Rough figures, taken from calculations and perturbed at random.

[approximate r2SCAN] The energy required to form a vacancy for V_Ru-mediated Al_Ru diffusion in elemental ruthenium (#194, hcp) is 2.9 eV.
Note on V_Ta-mediated Co_Ta diffusion in elemental tantalum (#229, bcc): energy required to form a vacancy with approximate r2SCAN is about 3.0 eV.
The entry for Cu migration by the vacancy mechanism in Ti (P63/mmc, hcp, on Ti's site, paired with a vacancy of Ti) records the approximate r2SCAN energy required to form a vacancy as about 2.32 eV.
For V_Ni-mediated Au_Ni diffusion in nickel (#225, fcc), the energy required to form a vacancy expected from approximate r2SCAN is 1.42 eV.
[approximate r2SCAN] The energy required to form a vacancy for V_Rh-mediated Ni_Rh diffusion in elemental rhodium (#225, fcc) is 1.60 eV.
Modelling V_Mo-mediated W_Mo diffusion in molybdenum (#229, bcc) with approximate r2SCAN, one finds that the energy required to form a vacancy is about 3.03 eV.
Using approximate r2SCAN, we find that the energy required to form a vacancy for V_Au-mediated Si_Au diffusion in gold (#225, fcc) is 0.20 eV.
Entry for V_Mo-mediated Pt_Mo diffusion in molybdenum (#229, bcc): approximate r2SCAN energy required to form a vacancy = 2.9 eV.
According to approximate r2SCAN, the energy required to form a vacancy for Co migration by the vacancy mechanism in Cu (Fm-3m, fcc, on Cu's site, paired with a vacancy of Cu) equals 1.16 eV.
The predicted energy required to form a vacancy for V_Ru-mediated Re_Ru diffusion in elemental ruthenium (#194, hcp), using approximate r2SCAN, is about 2.6 eV.
The table lists the approximate r2SCAN energy required to form a vacancy for V_Au-mediated Cu_Au diffusion in gold (#225, fcc) as about 0.5 eV.
This section concerns Cr migration by the vacancy mechanism in Nb (Im-3m, bcc, on Nb's site, paired with a vacancy of Nb), whose energy required to form a vacancy in approximate r2SCAN is about 2.73 eV.
Using approximate r2SCAN, we find that the energy required to form a vacancy for vacancy-mediated vanadium diffusion on the Ir sublattice in iridium (#225, fcc) is about 1.35 eV.
Evaluating the energy required to form a vacancy for vacancy-mediated vanadium diffusion on the Pt sublattice in platinum (#225, fcc) (remark: In r2SCAN the guest polarises the host, so that the supercell has 14 Bohr magnetons at the lowest form, and 4 at the saddle) with approximate r2SCAN gives 0.3 eV.
For Pd migration by the vacancy mechanism in Mo (Im-3m, bcc, on Mo's site, paired with a vacancy of Mo), the approximate r2SCAN energy required to form a vacancy is 3.39 eV.
If approximate r2SCAN is used for Pd migration by the vacancy mechanism in Mo (Im-3m, bcc, on Mo's site, paired with a vacancy of Mo), the resulting energy required to form a vacancy is 3.27 eV.
